We used a machine-learned model to estimate what the named method would give for every value below; these are not calculations or measurements. Some random noise has been added.

Applied to an interstitial Na atom at the interface of Si(001) with an overlayer of Sb (arsenic type) (remark: an idealized interface), ML-estimated r2SCAN gives the energy of segregation (dopant at the optimal interface site minus dopant in the semiconductor) as -2.4 eV.
For Co(0001) deposited over N at a coverage of 0.31 ML on Al-ended 211 MAX-type Ti2AlN(0001) (remark: not checked against measurements), the work of separation after relaxation at the ML-estimated r2SCAN level of theory is about 3.2 J/m2.
For the Cr(110)-on-N-ended TaN(11-21) (ε-TaN structure) interface carrying Mn at 10.0 atoms per nm² (remark: this method has passed no lab check, and failed one on pairs that react), the work of separation expected from ML-estimated r2SCAN+rVV10 is 4.19 J/m².
The table lists the ML-estimated HSE06 pair dissociation energy (energy needed to split the neutral pair into isolated neutral defects) for one Al atom in place of a host B atom immediately neighbouring the Zn_i defect in BN (F-43m) as about 0.79 eV.
Applied to a complex of a single Se atom replacing S and an extra Pt atom between lattice sites at nearest-neighbour separation in MoS2 (P63/mmc), ML-estimated HSE06 gives the pair binding energy (neutral charge states, negative if unbound) as about 0.30 eV.
With exchange and correlation described by ML-estimated r2SCAN, the minimum segregation energy (interface minus semiconductor interior, at the most favourable site) for interstitial Fe at the interface of La on Si(111) (remark: an idealized interface) is about -1.7 eV.
For the neutral-pair binding energy (positive when the pair is more stable than its separate neutral parts) for C substituting for Si next to the Fe-on-Si substitution in Si, the ML-estimated HSE06 value is 0.7 eV.
For reference, the ML-estimated r2SCAN relaxed separation energy per unit area for Ti(0001)/orthorhombic perovskite-type LaScO3(010) with a sheet density of 4.1e14 N atoms per cm² between film and substrate (remark: not checked against measurements) is about 2.23 J/m².
Going by ML-estimated r2SCAN, the minimum segregation energy (interface minus semiconductor interior, at the most favourable site) for one Be atom in place of a host Si atom at the interface between Gd and SiGe(001) (remark: an idealized interface) should be about -1.2 eV.
Applied to Be at a site normally held by Si at the interface between HfOs and Si(110) (remark: an idealized interface), ML-estimated r2SCAN gives the best-site segregation energy as about -2.2 eV.
The short answer is that the ML-estimated r2SCAN dopant segregation energy (best interface site relative to the semiconductor interior, negative if the interface is preferred) for an interface between Er5Si3 (Mn5Si3 type) and Si(111) containing interstitial Na (remark: an idealized interface) is about -2.03 eV.
The ML-estimated r2SCAN+rVV10 work of separation (relaxed, with the impurity staying on whichever surface gives the lower energy) for Al(001) in contact with TiSi2(001) (C49 structure) across an interface containing C impurities at 5.3e14 cm⁻² (remark: this method has passed no lab check, and failed one on pairs that react) is about 2.1 J/m2.
ML-estimated r2SCAN predicts the segregation energy (best interface site versus semiconductor bulk, negative values favour pile-up) for an interstitial N atom at the boundary between Si(001) and a film of Y2In (remark: an idealized interface) to be -3.07 eV.
The ML-estimated r2SCAN prediction for the impurity-modified work of separation of Fe(110) bonded to BaO-ended cubic perovskite-type BaTiO3(001) with a sheet density of 9.5e14 Ti atoms per cm² in between (remark: not checked against measurements) is 1.07 J/m2.
